Calculated results with some random noise added

When the Bi$_\text{Ge}$-F$_\text{i}$ associate in alpha-Ge is calculated with approximate hybrid DFT (HSE06), the E$_{b}$ for neutral defects (energy released on pairing) is 1.47 eV.